{"formula": "ZnS(110)/PtAl2 interface", "xc": "ML-r2SCAN with HSE06 band edges", "remark": "this method failed a lab check", "electron barrier [eV]": 1.38}
{"formula": "GaN(000-1)/IrSn2 interface", "xc": "ML-r2SCAN with HSE06 band edges", "remark": "this method failed a lab check", "electron barrier [eV]": 1.72}
{"formula": "3C-SiC(001)/YRh interface", "xc": "ML-r2SCAN with HSE06 band edges", "remark": "this method failed a lab check", "electron barrier [eV]": 0.52}
{"formula": "LaIr5 on 3C-SiC(110)", "xc": "ML-r2SCAN with HSE06 band edges", "remark": "this method failed a lab check", "electron barrier [eV]": 0.54}
{"formula": "Si(001)/CrP2 interface", "xc": "ML-r2SCAN with HSE06 band edges", "remark": "this method failed a lab check", "electron barrier [eV]": 0.52}
{"formula": "Be5Au on Si(001), with segregated Al", "xc": "ML-r2SCAN with HSE06 band edges", "remark": "this method failed a lab check", "electron barrier [eV]": 0.57}
{"formula": "PdAs2 on AlGaN2(0001)", "xc": "ML-r2SCAN with HSE06 band edges", "remark": "this method failed a lab check", "electron barrier [eV]": 1.46}
{"formula": "NbB on c-BN(001)", "xc": "ML-r2SCAN with HSE06 band edges", "remark": "this method failed a lab check", "electron barrier [eV]": 3.07}
{"formula": "CrSi on Si(110), with segregated Al", "xc": "ML-r2SCAN with HSE06 band edges", "remark": "this method failed a lab check", "electron barrier [eV]": 0.49}
{"formula": "ZnS(001)/Zr2Rh interface", "xc": "ML-r2SCAN with HSE06 band edges", "remark": "this method failed a lab check", "electron barrier [eV]": 0.95}
{"formula": "Si(001)/ScPd3 interface", "xc": "ML-r2SCAN with HSE06 band edges", "remark": "this method failed a lab check", "electron barrier [eV]": 0.47}
{"formula": "ZnO(10-10)/IrSi interface", "xc": "ML-r2SCAN with HSE06 band edges", "remark": "this method failed a lab check", "electron barrier [eV]": -0.06}
{"formula": "Pt2Ge on Si(001), with segregated Zn", "xc": "ML-r2SCAN with HSE06 band edges", "remark": "this method failed a lab check", "electron barrier [eV]": 0.64}
{"formula": "CdSe(10-10)/YPt3 interface", "xc": "ML-r2SCAN with HSE06 band edges", "remark": "this method failed a lab check", "electron barrier [eV]": -0.19}
{"formula": "Ag3Sb on Si(111), with segregated Be", "xc": "ML-r2SCAN with HSE06 band edges", "remark": "this method failed a lab check", "electron barrier [eV]": 0.69}
{"formula": "InAlP2(001)/CoSn2 interface", "xc": "ML-r2SCAN with HSE06 band edges", "remark": "this method failed a lab check", "electron barrier [eV]": 1.19}
{"formula": "ZnO(10-10)/Tl interface", "xc": "ML-r2SCAN with HSE06 band edges", "remark": "this method failed a lab check", "electron barrier [eV]": 0.04}
{"formula": "VRh3 on InGaP2(110)", "xc": "ML-r2SCAN with HSE06 band edges", "remark": "this method failed a lab check", "electron barrier [eV]": 0.85}
{"formula": "Ge(001)/Nb3Pt interface", "xc": "ML-r2SCAN with HSE06 band edges", "remark": "this method failed a lab check", "electron barrier [eV]": 0.51}
{"formula": "InAlP2(110)/Ni2In3 interface", "xc": "ML-r2SCAN with HSE06 band edges", "remark": "this method failed a lab check", "electron barrier [eV]": 1.18}
{"formula": "AlGaN2(10-10)/VPt3 interface", "xc": "ML-r2SCAN with HSE06 band edges", "remark": "this method failed a lab check", "electron barrier [eV]": 1.85}
{"formula": "β-Ga2O3(001)/Y3Au2 interface", "xc": "ML-r2SCAN with HSE06 band edges", "remark": "this method failed a lab check", "electron barrier [eV]": -0.07}
{"formula": "AlSb(110)/YZn interface", "xc": "ML-r2SCAN with HSE06 band edges", "remark": "this method failed a lab check", "electron barrier [eV]": 0.72}
{"formula": "Si(001)/ScIr2 interface, with segregated Er", "xc": "ML-r2SCAN with HSE06 band edges", "remark": "this method failed a lab check; 4f levels left out", "electron barrier [eV]": 0.43}